{"compound": "tetragonal Ba3Ge4", "space_group": "P-4m2, No. 115", "system": "(001)-oriented surface", "method": "ML-r2SCAN", "surface energy [J/m^2]": 0.40}
{"compound": "monoclinic GaGeCO6", "space_group": "P2_1/c, No. 14", "system": "(001)-oriented surface", "method": "ML-r2SCAN", "surface energy [J/m^2]": 0.45}
{"compound": "YHf5N4", "space_group": "C2/m", "system": "(201) surface", "method": "ML-r2SCAN", "surface energy [J/m^2]": 2.07}
{"compound": "C10H6O4", "space_group": "P21/c", "system": "(31-1) surface", "method": "ML-r2SCAN+rVV10", "surface energy [J/m^2]": 0.23}